Approximate values from a learned model for possibly hypothetical materials (not calculations):

Task: estimate the ML-r²SCAN+rVV10 with HSE06 band edges result for ML WS<sub>2</sub> supported on Sb(01-12) (remark: this method failed a lab check).
Answer: n-type SBH 0.52 eV

Task: estimate the ML-r²SCAN+rVV10 with HSE06 band edges result for ML PtS<sub>2</sub> supported on Ru(10-11) (remark: this method failed a lab check).
Answer: n-type SBH 1.42 eV